ML-r²SCAN+rVV10 predicts that AgMg(110)/IrSi(011) (MnP structure) (remark: this method failed a lab check) has a work of separation (WoS) of 2.46 J/m2.
ML-r²SCAN+rVV10 predicts that La(111) on TiC(110) (rock salt structure) (remark: this method failed a lab check) has a work of separation (WoS) of 3.77 J/m2.
ML-r²SCAN+rVV10 gives Sb(0001)/YTaO4(010) (M′-fergusonite structure) (remark: this method failed a lab check) a work of separation (WoS) of 0.30 J/m2.
ML-r²SCAN+rVV10 gives Ti(0001)/Sr-terminated SrHfO3(101) (orthorhombic perovskite structure) (remark: this method failed a lab check) a work of separation (WoS) of 1.70 J/m2.